Output of a DFT surrogate for possibly hypothetical materials

When glassy Se-Sb-Ge-Ga (10 at.% Sb, 9 at.% Ge and 5 at.% Ga, balance Se) is calculated with ML-r2SCAN+D3 (remark: a learned potential made the glass), the formation energy is -0.13 eV/atom.